A fitted model's guesses for materials that may not exist (not calculations):

Calculations on Rb4Ge2Rh2OS7Br2 (P1) with ML-vdW-DF-cx yield a density of 3.80 g/cm³.